Estimates, from a fitted model

# ML-estimated band gap [eV]; ML-estimated Young's modulus E [GPa]; ML-estimated melting temperature [K]
RbNb3VI11 is 0.75 24.9 910
Cd3As1.22P0.78 is 0.19 58 1000
CsCoI3 is 2.19 16.0 790
Mg2As2H4S9 is 2.90 29.1 620
CoAg5O4 is 0.83 50.1 1000
Eu4Ti8O13N6 is 1.55 225 1900
HSn2BiO6 is 3.12 160 1400
Sr2.8Ba0.2Al3N5 is 3.25 140 1900
Te0.4S0.6 is 1.69 29.2 550
Sm0.796Sc0.0796Nd0.1194Eu0.005PO4 is 7.04 140 1700
Rb2PdN2 is 1.26 37.9 880
BaBr0.01F1.99 is 10.39 65 1600
K2AgGeSe4 is 1.92 25.9 880
SrNa0.6Ag1.4O2 is 2.45 69 1300
Rb2Sb is 0.62 17.3 920
Fe0.82Sn0.18Se is 0.85 55 1200
Ga0.89In0.11Se is 1.96 46.8 1100
Na2Sn3Sb2S10 is 1.88 38.0 860
Mn0.95Sc0.05WO4 is 2.80 131 1600
Zr0.96Ti0.04S3 is 1.93 65 1500
KCeHgS3 is 2.40 42.4 1300
CdBi2MoN0.01O6.99 is 3.07 75 1200
P4_32_12 Ge2H6S is 5.15 15.0 270
CsHoGe is 0.76 33.8 1300